## Au12In3Pd (P4/mmm)
ML-r2SCAN results
plasma frequency: 7.12 eV

## Fe8PdPt3Rh24 (C2/m)
ML-r2SCAN results
plasma frequency: 3.34 eV

## Al₈CdCo₄Cu₂ (I4/m)
ML-r2SCAN results
plasma frequency: 3.69 eV

## YRh₃B₂ (P6/mmm)
ML-r2SCAN results
plasma frequency: 4.88 eV

## Ti₃ZnC₂As₂ (P3m1)
ML-r2SCAN results
plasma frequency: 3.67 eV

## MgSiSnIr (Cm)
ML-r2SCAN+rVV10 results
plasma frequency: 4.24 eV

## Eu2MgAs2Au (P63/mmc)
ML-r2SCAN results
plasma frequency: 1.20 eV

## Hf₆Cr₅Sb₁₄Pd₂Pt₃ (Pnma)
ML-r2SCAN results
plasma frequency: 2.12 eV